Properties predicted by machine learning for real and hypothetical materials (not first-principles results)

ML-r2SCAN gives the (001) surface of ZrIrSb (space group Cmcm) a vacuum work function of 4.09 eV.